Q: What does ML-r2SCAN give for the (110) surface of CuBC4N4 (P-43m)?
A: The VBM depth below vacuum is 7.34 eV.